{"compound": "Rb₂PbZrS₄", "space_group": "C2/c", "method": "ML-hybrid DFT (HSE06)", "birefringence δ": 0.300}
{"compound": "C₁₃H₁₂Br₂FeS₃O₃", "space_group": "P1̄", "method": "ML-hybrid DFT (HSE06)", "estimated E_g^dir [eV]": 2.91}
{"compound": "LaMg₃Ti₈Fe₂O₆", "space_group": "C222₁", "method": "ML-DFT (r2SCAN)", "plasma frequency along the direction where it is lowest [eV]": 0.82}
{"compound": "Dy₆Ni₂Ga", "space_group": "Immm", "method": "ML-DFT (r2SCAN)", "interband part of Im ε(ω) at a photon energy of 5 eV": 5.66}
{"compound": "Ce4ThO9", "space_group": "I-4", "method": "ML-r2SCAN+U", "spin polarization at the Fermi level [%]": 100}
{"compound": "CaGa₂O(PO₄)₂", "space_group": "Pnma", "method": "ML-r2SCAN+U", "hole mass parallel to the c-axis [m_0]": 11.0}
{"compound": "UAl₂O₆", "space_group": "C2/c", "method": "ML-r2SCAN+rVV10 shifted to the HSE06 gap", "optical absorption edge at 1 μm⁻¹ (direct transitions only) [eV]": 3.85}
{"compound": "Cs₂Na₃TlO₄", "space_group": "Pnnm", "method": "ML-r2SCAN shifted to the HSE06 gap", "estimated onset–gap separation (E_onset − E_gap) [eV]": 0.097}